| formula | space group | functional | remark | result |
|---|---|---|---|---|
| MoSi2/O-terminated diamond(111) contact | - | ML-r²SCAN | - | specific interface energy γ_i -4.36 J m⁻² |
| AlAs/GaAs0.75P0.25 heterostructure on a (110) Ge substrate | - | ML-HSE06 with spin–orbit coupling | this method failed a lab check | CBO (second layer relative to the first layer) 0.01 eV |
| (210) Au2CaS2 surface | #141 | ML-r²SCAN | - | surface formation energy 0.50 J m⁻² |
| Au2Bi4RuS10Ti3 | #69 | ML-HSE06 | - | estimated E_g 0.00 eV |
| Hg0.5Zn0.5Se/In0.5Ga0.5As on In0.25Al0.75As(001) | - | ML-HSE06 with spin–orbit coupling | this method failed a lab check | VBO (first layer relative to the second layer) -0.44 eV |
| largely disordered CrMg electrode on a-ZrO2 | - | ML-r²SCAN | a learned potential made the glass | work of adhesion W_ad for rigid separation 3.02 J m⁻² |
| Ga2Ge3N10TiZn | #146 | ML-r²SCAN | - | static dielectric constant 14.2 |
| non-crystalline BaO-doped SiO2 (22 mol% BaO) | - | ML-r²SCAN | a learned potential made the glass | total dielectric constant (electronic + ionic) 6.65 |